A fitted model's guesses for materials that may not exist (not first-principles results)

formula & space group & system & functional & remark & result \\
\hline
Zr solute in hcp Co at 600 K & - & - & ML-r2SCAN meta-GGA & - & free energy of segregation to grain boundaries -0.90 eV \\
triclinic Fr₈SnHg₉Ge₆P₂S₃₀ & No. 2 & - & ML-r2SCAN+rVV10 & - & mean electron mass 0.73 m_e \\
glassy Al₀.₄₃Hf₀.₃₈Mg₀.₁₉O₁.₅₉₅ & - & - & ML-r2SCAN+rVV10 & a learned potential made the glass & formation energy -3.40 eV/atom \\
PdH on GaN(0001) & - & - & ML-r2SCAN meta-GGA & - & interface energy 0.32 J/m² \\
junction between In₀.₂₅Al₀.₇₅As₀.₁₈₇₅P₀.₈₁₂₅ and AlAs₁₋ₓPₓ (x = 0.4375), coherently strained to (001)-oriented In₀.₃₇₅Ga₀.₆₂₅As & - & - & ML-HSE06 + SOC & this method failed a lab check & hole barrier from the first layer into the second -0.04 eV \\
glassy As₀.₁Sb₀.₂₄Te₀.₅₃Se₀.₁₃ & - & - & ML-r2SCAN+D3 & a learned potential made the glass & formation energy 0.01 eV/atom \\
In(101) on ScB2(10−11) (aluminium diboride structure) & - & - & ML-r2SCAN+rVV10 & this method failed a lab check & work of separation 1.82 J/m² \\
In0.25Al0.6875Ga0.0625N/Al0.25Ga0.75N on GaN(0001) & - & - & ML-HSE06 + SOC & this method failed a lab check & electron barrier from the first layer into the second 0.25 eV \\
tetragonal PbClF (001)/orthorhombic Ag₃PSe₄ (110) junction & - & - & ML-r2SCAN+rVV10 & this method failed a lab check & work of separation 0.24 J/m² \\
monoclinic Ga₂Mo₇Ir₆ & No. 12 & - & ML-r2SCAN meta-GGA & - & phonon-limited resistivity at 300 K 41.1 μΩ cm \\
tetragonal Y₂Fe₉Co₈ & No. 109 & - & ML-r2SCAN meta-GGA & - & predicted band gap 0.00 eV \\
cubic Li₂S (111)/cubic Si (111), coincidence cell 3 & - & - & ML-r2SCAN+rVV10 with HSE06 band edges & - & valence offset (film less substrate) -2.04 eV \\
monoclinic Ba₂Lu(BO₃)₂Cl & No. 11 & - & ML-r2SCAN meta-GGA & - & electronic permittivity 3.12 \\
triclinic C₁₆H₁₈F₄O₂ & No. 2 & - & ML-r2SCAN+rVV10 & - & hole mass 9.3 m_e \\
Ti₃SiC₂/3C-SiC (100) Schottky contact & - & - & ML-r2SCAN meta-GGA & - & interface energy 0.94 J/m² \\
a-SiO₂/a-HfO₂ heterostructure with a ternary oxide interlayer of 50 cation% Rb and 50 cation% Ge & - & - & ML-r2SCAN meta-GGA & a learned potential made the glass; this method failed a lab check; the HfO2 is largely crystalline & threshold shift -1.126 V \\
junction between PbTiO₃ and Sr₀.₅Pb₀.₅Hf₀.₅Ge₀.₅O₃, coherently strained to (001)-oriented NdGaO₃ & - & - & an ML model of a dielectric-dependent hybrid + SOC & this method failed a lab check & electron barrier from the first layer into the second 1.54 eV \\
GeAsTe3 & R-3 & As and Te on each other's sites, charge: 0 & ML-r2SCAN+rVV10 & - & energy to exchange two nearby atoms 0.53 eV \\
junction between Si₀.₃₄₃₇₅Ge₀.₅₆₂₅Sn₀.₀₉₃₇₅ and Si₁₋ₓGeₓ (x = 0.75), coherently strained to (110)-oriented Ge & - & - & ML-HSE06 + SOC & this method failed a lab check & hole barrier from the first layer into the second 0.05 eV \\
(10-11) hexagonal Zr₃Cu₂Zn₃ surface & No. 189 & - & ML-r2SCAN meta-GGA & - & surface energy 1.72 J/m2 \\
Ti alloyed with H (T = 450 K) & - & - & ML-r2SCAN meta-GGA & - & free energy of segregation to grain boundaries 0.00 eV \\
triclinic SrSiB₂Se₆ & No. 1 & - & ML-HSE06 hybrid DFT & - & electronic permittivity 6.27 \\
monoclinic Hf₄GaSnN₂ & No. 10 & - & ML-r2SCAN meta-GGA & - & energy of formation -1.11 eV/atom \\
junction between In₀.₅Ga₀.₅As₀.₈₇₅P₀.₁₂₅ and In₀.₈₇₅Ga₀.₁₂₅As₀.₄₃₇₅P₀.₅₆₂₅, coherently strained to (110)-oriented InP & - & - & ML-HSE06 + SOC & this method failed a lab check & hole barrier from the first layer into the second 0.16 eV \\
orthorhombic PbBi₂S₄ (001)/orthorhombic BaZnF₄ (010), coincidence cell 2 & - & - & ML-r2SCAN+rVV10 with HSE06 band edges & - & valence offset (film less substrate) 3.37 eV \\
La2BiO2 & Cmme & - & ML-r2SCAN meta-GGA & - & predicted band gap 0.00 eV \\
monoclinic PbTi₃O₇ (001)/cubic NbC (100) junction & - & - & ML-r2SCAN+rVV10 & this method failed a lab check & work of separation 1.33 J/m² \\
monoclinic ZnCd₂Hg₂Se₅ & No. 15 & - & ML-r2SCAN+rVV10 & - & bulk modulus 54 GPa \\
glassy In₀.₁₇Se₀.₈₃ & - & - & ML-r2SCAN+D3 & a learned potential made the glass & formation energy -0.18 eV/atom \\
amorphous Hf59W29Ba12 oxide & - & - & ML-r2SCAN meta-GGA & a learned potential made the glass & static dielectric constant 14.5 \\
amorphous Al₀.₈Hf₀.₂O₀.₉₇N₀.₄₂ in contact with SiGe & - & - & ML-r2SCAN with hybrid band edges & a learned potential made the glass; this method failed a lab check & electron barrier 1.71 eV \\
orthorhombic Y₂Zn₄Mo₃Pd₇Pt₄ & No. 38 & - & ML-r2SCAN meta-GGA & - & plasma frequency 2.69 eV \\